# Machine-learning estimates for real and hypothetical materials (not calculations)

When K3(B12H12)Cl (space group P-1, triclinic) is calculated with ML-r2SCAN meta-GGA, the hole effective mass is 7.3 m0. We ran ML-r2SCAN with HSE06's shift on a-Al0.47Si0.45Nb0.08O1.8 (remark: a learned potential made the glass; this method failed a lab check) and found that its estimated Tauc gap is 4.74 eV. When Ba7O5(O2)2 (space group P-1, triclinic) is calculated with ML-r2SCAN, quasi-harmonic to first order, the αV/3 at room temperature (r2SCAN) is 17.2 ppm/°C. When a neutral O-site vacancy (V_O) in MgSnTeW2O9 (space group C2/c, monoclinic) (O-rich limit) is calculated with ML-r2SCAN meta-GGA, the energy of formation is 3.72 eV. When N substituting for O (N_O) in Bi3(TeO6)(BO3) (space group P6_3, hexagonal) is calculated with ML-DD-RSH-CAM (remark: further charges may be stable), the acceptor ionization energy (0/-) is 1.84 eV. We ran ML-r2SCAN+rVV10 on a-Te0.5Sb0.26S0.24 (remark: a learned potential made the glass) and found that its volumetric mass density is 5.24 g cm⁻³. When amorphous Si73Ta15La12 oxide is calculated with ML-r2SCAN meta-GGA (remark: a learned potential made the glass), the estimated energy gap including band tails is 4.16 eV. We ran ML-r2SCAN meta-GGA on UNb3 (space group R-3m, rhombohedral) and found that its heat of formation is 0.09 eV per atom. We ran ML-HSE06 hybrid DFT on Pu3Br7I (space group P3m1, trigonal) and found that its estimated electronic band gap is 0.05 eV. When PbSO3 (space group Pnma, orthorhombic) is calculated with ML-r2SCAN meta-GGA, the optical permittivity ε_opt is 4.15. We ran ML-r2SCAN with HSE06 band edges on LaIr2 on AlGaAs2(001) (remark: this method failed a lab check) and found that its Ec − EF at the interface is 0.67 eV. We ran ML-r2SCAN, quasi-harmonic to first order on Mg9Ti2SnO15 (space group C2, monoclinic) and found that its αV/3 at room temperature (r2SCAN) is 9.6 ppm/°C. We ran ML-r2SCAN+rVV10 with HSE06 band edges on Li substituting for Cd (Li_Cd) in ordered CdTe0.25Se0.75 (space group P-43m, cubic) (remark: further charges may be stable) and found that its acceptor ionization energy (0/-) is 0.10 eV. We ran ML-r2SCAN with HSE06's shift on amorphous boron aluminum oxynitride (B0.82Al0.18O1.091N0.273) (remark: a learned potential made the glass; this method failed a lab check) and found that its estimated Tauc gap is 5.80 eV. We ran ML-r2SCAN+rVV10 with HSE06 band edges on a rhombohedral Al2O3(01-12)/tetragonal AgTaF6(102) heterostructure and found that its barrier height for holes going from Al2O3 to AgTaF6 is -0.18 eV. We ran ML-r2SCAN+rVV10 on Os2VBi (331) (space group Fm-3m, cubic) and found that its surface energy is 1.19 J m⁻². When CsCeNiS3 (space group Cmcm) is calculated with ML-r2SCAN+rVV10, the hole effective mass is 6.9 m0. When GaAsSb (Sb content 62.5%)/ZnMgSe (Zn content 18.75%) (substrate: AlSb(001)) is calculated with ML-HSE06 with spin–orbit coupling (remark: this method failed a lab check), the barrier height for holes going from GaAs0.375Sb0.625 to Zn0.1875Mg0.8125Se is 1.96 eV. We ran ML-r2SCAN meta-GGA on Ca2CeMg3N2O4 (space group P2_1, monoclinic) and found that its optical permittivity ε_opt is 4.80. When monolayer ZrS3 on Os(0001) is calculated with ML-r2SCAN+rVV10 with HSE06 band edges (remark: this method failed a lab check), the Ec − EF at the interface is 0.14 eV. We ran ML-r2SCAN and HSE06 on MnFe3In4O12 (space group P2_1/m, monoclinic) and found that its optical permittivity ε_opt is 4.87. We ran ML-r2SCAN with HSE06 band edges on antisite Li on the Si sublattice (Li_Si) in Li2SiTeS2 (space group Cmc2_1, orthorhombic) (at the allowed chemical potentials that minimize its formation energy) (remark: further charges may be stable) and found that its defect formation energy at mid-gap is 1.84 eV. We ran an ML model of the study of a defect (r2SCAN+rVV10, against HSE06's band edges) on Cu in an interstitial position (Cu_i) in Th2O2TeS (space group P4/nmm, tetragonal) (remark: further charges may be stable) and found that its energy of formation of the defect with the Fermi energy at the gap centre, in the growth limit that favours it is 1.30 eV. We ran ML-PBEsol with spin–orbit coupling on KCr20S32 (space group P-3m1) and found that its ρ(300 K) is 218 μΩ·cm.